Machine-learning estimates, not calculations

## α-quartz SiO2, Al on the Si site paired with a Te atom occupying an O site
ML-HSE06 results
remark: shallow levels aren't counted
E(0/-1) − E_VBM: 3.54 eV

## rock-salt TiN, vacancy-assisted Ru on N sites (with V_N)
estimated r2SCAN results
energy barrier for diffusion (excluding formation): 4.37 eV

## Si3N4 in P63/m, 0 state of Ti on interstitial sites, β-phase
estimated r2SCAN results
diffusion barrier: 0.62 eV

## cubic Y2O3, complex of the Ca-on-Y substitution and substitutional In on the Y site at nearest-neighbour separation
ML-predicted HSE06 results
remark: shallow levels aren't counted
E(-2/-3) − E_VBM: 5.53 eV

## carbon (C) in Fd3̄m, cubic, pair made of substitutional Ge and substitutional vanadium
surrogate hybrid DFT (HSE06) results
pairing energy (isolated defects minus complex) for Ge_C× + vanadium_C× -> (Ge_C-vanadium_C)×: -1.07 eV

## rutile SnO2, Ge substitutional on Sn adjacent to an interstitial vanadium atom
ML-estimated HSE06 results
binding energy (positive if they attract) (Ge_Sn(0) + vanadium_i(+2) → Ge_Sn–vanadium_i(+2)): 0.44 eV

## wurtzite ZnO, substitutional C on the Zn sublattice next to Mg replacing a Zn atom
surrogate HSE06 results
binding energy (Fermi level at the conduction band's bottom): 0.24 eV

## sinoite (Si2N2O), Ga occupying one Si site as a nearest neighbour of one Ti atom in place of a host Si atom
ML-HSE06 results
equilibrium binding energy at mid-gap: 0.11 eV